Surrogate-model predictions

According to ML-predicted r²SCAN+rVV10, TiRe(110) [Pm3̄m] on a CsPbF₃(100) [Pm3̄m] substrate (remark: this method failed a lab check: work of separation) has a work of separation of 1.4 J/m².
According to ML-predicted r²SCAN+rVV10, SiO₂(001) [P4₁2₁2] on a Ca₃SnO(100) [Pm3̄m] substrate has a work of separation of 2.6 J/m².
At the ML-predicted r²SCAN+rVV10 level, SrHCl(001) [P4/nmm] on a FeP₂(101) [Pnnm] substrate shows a work of separation of 0.4 J/m².
At the ML-predicted r²SCAN+rVV10 level, MgB₉N(0001) [R3̄m] on a Ga₂AsP(100) [P4̄m2] [zincblende (110)] substrate shows a work of separation of 1.6 J/m².
At the ML-predicted r²SCAN+rVV10 level, Cmce CoGe2(110) on Fm-3m Ag(100) shows a work of separation of 2.1 J/m².
At the ML-predicted r²SCAN+rVV10 level, a Ti(0001) coating on YOF(0001) (rhombohedral oxyfluoride structure) (remark: this method failed a lab check: a work of adhesion's change between two substrates) shows a work of separation of 0.9 J/m².
At the ML-predicted r²SCAN+rVV10 level, ScPt₃(110) [Pm3̄m] on a La₂TiO₅(001) [Pnma] substrate (remark: this method failed a lab check: work of separation) shows a work of separation of 2.1 J/m².
At the ML-predicted r²SCAN+rVV10 level, NiSb(101̄1) [P6₃/mmc] on a BN(0001) [P6₃/mmc] substrate (remark: this method failed a lab check: work of separation) shows a work of separation of 0.6 J/m².
At the ML-predicted r²SCAN+rVV10 level, HfTe₂(0001) [P3̄m1] on a NiAl(110) [Pm3̄m] substrate shows a work of separation of 0.6 J/m².
At the ML-predicted r²SCAN+rVV10 level, TiSi(001) [Pnma] on a CuAl₂(110) [I4/mcm] substrate shows a work of separation of 2.4 J/m².
At the ML-predicted r²SCAN+rVV10 level, P-3m1 PtTe2(0001) on R-3m NaHoS2(0001) (remark: this method failed a lab check: work of separation) shows a work of separation of 0.3 J/m².
At the ML-predicted r²SCAN+rVV10 level, LaRh(010) [Cmcm] on a NbN(101̄0) [P6̄m2] substrate shows a work of separation of 2.5 J/m².
At the ML-predicted r²SCAN+rVV10 level, Co₂FeAl(100) [Fm3̄m] on a HfIr₃(111) [Pm3̄m] substrate shows a work of separation of 4.5 J/m².
At the ML-predicted r²SCAN+rVV10 level, SrSn(010) [Cmcm] on a Zr₂Ni(101) [I4/mcm] substrate shows a work of separation of 1.3 J/m².
At the ML-predicted r²SCAN+rVV10 level, LuPd(100) [Pm3̄m] on an IrO₂(110) [P4₂/mnm] substrate shows a work of separation of 5.6 J/m².
At the ML-predicted r²SCAN+rVV10 level, Ba₃SnO(111) [Pm3̄m] on a Ta₂B(101) [I4/mcm] substrate shows a work of separation of 2.3 J/m².
At the ML-predicted r²SCAN+rVV10 level, Fm-3m Rh(111) on Fm-3m CoSi2(111) shows a work of separation of 4.5 J/m².
At the ML-predicted r²SCAN+rVV10 level, Cr(100) [Im3̄m] on a VB(010) [Cmcm] substrate shows a work of separation of 6.7 J/m².
At the ML-predicted r²SCAN+rVV10 level, Nb₂GaC(0001) [P6₃/mmc] on a TeO₃(011̄2) [R3̄c] substrate (remark: this method failed a lab check: work of separation) shows a work of separation of 8.3 J/m².
According to ML-predicted r²SCAN+rVV10, Cmcm ScGe(111) on P63/m Nb3S4(11-20) has a work of separation of 1.4 J/m².
According to ML-predicted r²SCAN+rVV10, Ta₅B₆(010) [Cmmm] on a C(110) [Fd3̄m] substrate (remark: this method failed a lab check: work of separation) has a work of separation of 5 J/m².
At the ML-predicted r²SCAN+rVV10 level, Ti₃Al(101̄0) [P6₃/mmc] on a LaTe(100) [Fm3̄m] substrate shows a work of separation of 2.1 J/m².
According to ML-predicted r²SCAN+rVV10, TiSi₂(001) [Cmcm] on a SrGa₄(103) [I4/mmm] substrate has a work of separation of 1.7 J/m².
According to ML-predicted r²SCAN+rVV10, Imm2 Cu2GeTe3(101) on P42/nmc ZrO2(101) (remark: this method failed a lab check: work of separation) has a work of separation of 0.8 J/m².